A fitted model's guesses for real and hypothetical materials (not first-principles results)

crystal, symmetry, functional, shear modulus [GPa]
Co1 Hf1 Sb1 Sc1, P4mm, ML-r²SCAN, 55
Ba1 Nd2 Os3 Si9, Fmm2, ML-r²SCAN, 60